- glassy Si-Al-O-N (cation ratio Si:Al = 86:14, N/(N+O) = 0.2): an ML model of a learned potential density 2.5 g/cm³
- amorphous Al54Si25Ta21 oxide: an ML model of a learned potential density 3.8 g/cm³